# ML estimates for materials that may not exist

ML-DFT (r2SCAN) run on Co2Se (space group I4/mcm, tetragonal), single Se ↔ Co site swap, charge: 0 finished: antisite pair formation energy (nearby sites) = 3.23 eV
ML-DFT (r2SCAN) run on MgTiIrGa (space group F-43m, cubic), single Ir ↔ Ga site swap, charge: 0 finished: antisite pair formation energy (nearby sites) = 1.39 eV
ML-DFT (r2SCAN) run on C12H12N2O2S2 (space group P-1, triclinic), single N ↔ C site swap, charge: 0 finished: antisite pair formation energy (nearby sites) = 0.49 eV
ML-DFT (r2SCAN) run on Rb4CaU3O12 (space group Im-3m, cubic), single Rb ↔ Ca site swap, charge: 0 finished: antisite pair formation energy (nearby sites) = 1.81 eV